1. AsSe3Si(0001) slab in No. 148, from the bulk band edges: ML-DFT-HSE06 ionization potential 5.52 eV
2. cadmium selenide CdSe2 in No. 205, (201)-oriented surface, from the bulk band edges: ML-DFT-r2SCAN ionization potential 5.18 eV
3. BaCo2Ge4S6(010) slab in No. 61, from the bulk band edges: ML-DFT-HSE06 ionization potential 2.83 eV
4. cesium tungsten chloride Cs3W2Cl9 in No. 194, (10-12)-oriented surface, from the bulk band edges: ML-DFT-HSE06 ionization potential 5.70 eV